Estimates, from a fitted model

Each compound, then its ML-estimated cell parameter a [ångströms]
rhombohedral K2NaPdF6 (R-3m): 7.44
tetragonal SrMn2Te2 (I4/mmm): 4.584
tetragonal As2MnSbFeO7 (I41/a): 8.86
Sr2Sm2NiTe2O12 (R-3): 5.678
rhombohedral KYO2 (R-3m): 3.424
rhombohedral Ni0.82Al0.405Si0.713Ti0.062O3 (R-3): 10.18
tetragonal V0.92Sb0.8832P0.0368O4 (P42/mnm): 5.011
hexagonal CeTiTl (P-62m): 6.45